| Crystal | Space group | Case | Theory | Remark | Result |
|---|---|---|---|---|---|
| Ga | Fm-3m | dilute As solute | ML-r2SCAN meta-GGA | - | heat of solution with respect to the pure elemental solute 0.55 eV |
| a-La0.75Si0.25O0.99N0.42 | - | - | ML-r2SCAN with HSE06's shift | a learned potential made the glass; this method failed a lab check | predicted Tauc gap 3.49 eV |
| AsGeNaS | R3m, #160 | As_{S} center | ML-r2SCAN with HSE06 band edges | further charges may be stable | ε(0/-) − E_v 0.61 eV |
| bilayer TaPt2Te3 | - | - | ML-r2SCAN+rVV10 | this method failed a lab check | W_sep 0.380 J m-2 |
| NbRh/H-terminated diamond (100) interface | - | - | ML-r2SCAN meta-GGA | - | interface energy per unit area 2.37 J m-2 |
| BiInO3/PbZr0.5Sn0.5O3 on BiScO3(001) | - | - | an ML model of a dielectric-dependent hybrid with spin–orbit coupling | this method failed a lab check | valence band offset E_v(BiInO3) − E_v(PbZr0.5Sn0.5O3) 0.10 eV |
| AsCsTe2 | P2_1/c, #14 | (10-1) slab | ML-r2SCAN+rVV10 | - | valence band maximum below the vacuum level 4.06 eV |
| Al0.0625Ga0.9375As0.1875Sb0.8125/AlAs heterostructure, pseudomorphic on InP(001) | - | - | ML-HSE06 with spin–orbit coupling | this method failed a lab check | valence band offset E_v(Al0.0625Ga0.9375As0.1875Sb0.8125) − E_v(AlAs) 1.13 eV |
| CuNiSi2Zr | I-4m2, #119 | - | ML-r2SCAN meta-GGA | - | predicted band-gap energy 0.00 eV |
| AlSb/Hg0.25Cd0.75Se heterostructure, pseudomorphic on InSb(001) | - | - | ML-HSE06 with spin–orbit coupling | this method failed a lab check | conduction band offset E_c(Hg0.25Cd0.75Se) − E_c(AlSb) -1.29 eV |
| ZnTe/Cd0.6875Mg0.3125S0.875Se0.125 heterostructure, pseudomorphic on GaSb(110) | - | - | ML-HSE06 with spin–orbit coupling | this method failed a lab check | conduction band offset E_c(Cd0.6875Mg0.3125S0.875Se0.125) − E_c(ZnTe) -1.13 eV |
| Ag2Al5Li3S10 | Pna2_1, #33 | - | ML-r2SCAN and r2SCAN+rVV10 | - | high-frequency relative permittivity 4.41 |
| Hf0.5Si0.5O1.71N0.19 on GaN | - | - | ML-r2SCAN with hybrid band edges | a learned potential made the glass; this method failed a lab check | conduction band offset (Hf0.5Si0.5O1.71N0.19 relative to GaN) 2.67 eV |
| Se5Sr2Y2 | P2_1/m, #11 | Sr_{i} center, in the growth environment that most promotes this defect | ML-r2SCAN+rVV10 with HSE06 band edges | further charges may be stable | defect formation energy at mid-gap 1.06 eV |
| HfSc2VBO9 | C2/c | - | ML-r2SCAN meta-GGA | - | electronic contribution to the dielectric constant from r2SCAN 4.69 |
| BaC2Ni | P4/mmm, #123 | (112) slab | ML-RPBE | - | RPBE-calculated hydrogen adsorption energy ΔE_H* -0.34 eV |
| Au5Se8Zr3 | R-3m, #166 | - | ML-r2SCAN+rVV10 | - | shear modulus G 12.4 GPa |
| O6TeTm2 | P321, #150 | - | ML-r2SCAN+U+rVV10, with HSE06's ε∞ | - | static dielectric constant 11.9 |
| CaNaP | P4/nmm, #129 | (001) slab | ML-r2SCAN meta-GGA | - | valence band maximum below the vacuum level 2.82 eV |
| amorphous SiO2/HfO2 with an oxide layer of Na | - | - | ML-r2SCAN meta-GGA | a learned potential made the glass; this method failed a lab check; the HfO2 is largely crystalline | ΔV_th -1.634 V |
| Ca4CeN4 | Pmc21 | - | ML-r2SCAN meta-GGA | - | high-frequency relative permittivity 6.61 |
| Cr7GeHfN32Zn23 | Cm, #8 | (100) slab, from the bulk band edges | ML-HSE06 hybrid DFT | - | valence band maximum below the vacuum level 5.70 eV |
| AgI | P6_3mc, #186 | H_{i} center | an ML model of the study of a defect (r2SCAN, against HSE06's band edges) | further charges may be stable | formation energy of the defect with the Fermi level at mid-gap, under growth conditions that favour it 2.09 eV |
| Bi3Mg6Sb | R-3, #148 | Mg_{i} center | ML-r2SCAN+rVV10 with HSE06 band edges | further charges may be stable | ε(0/-) − E_v 1.13 eV |
| Pna21 ZnCl2(010) on F-43m ZnSe(110) | - | - | ML-r2SCAN+rVV10 with HSE06 band edges | - | valence band offset E_v(ZnCl2) − E_v(ZnSe) -2.26 eV |
| AuPdZr4 | P-3, #147 | - | ML-r2SCAN meta-GGA | - | ω_p 2.64 eV |
| GeSe2 | P2_1/c, #14 | Sb_{Ge} center | ML-HSE06 hybrid DFT | further charges may be stable | ε(0/-) − E_v 1.56 eV |
| Pmmn Cu3Al(100) on Cmcm BaPdS2(110) | - | - | ML-r2SCAN+rVV10 with HSE06 band edges | this method failed a lab check | electron injection barrier 0.05 eV |
| a-As29Sb29Te24Si18 | - | - | ML-r2SCAN+rVV10 | a learned potential made the glass | formation energy per atom 0.08 eV atom⁻¹ |
| F8MnSb2 | C2/m, #12 | - | ML-HSE06 hybrid DFT | - | high-frequency relative permittivity 2.62 |
| Mg2Al2O5 | P-3m1 | neutral O vacancy, O-rich | ML-r2SCAN meta-GGA | - | E_form 6.31 eV |
| Al3Ir8Mn4Ni | Pc, #7 | - | ML-r2SCAN meta-GGA | - | shear modulus G 116 GPa |